Mn4Ga3 [C2/m] / ML-r²SCAN / energy of formation: -0.15 eV per atom
Ba5Hf4O14Pd [P4/m] / ML-r2SCAN+rVV10 / energy of formation: -3.37 eV per atom
LaFe7N5 [R3] / ML-PBEsol / energy of formation: -0.37 eV per atom
Zr7LaNb2N10 [R-3m] / ML-r²SCAN / energy of formation: -1.75 eV per atom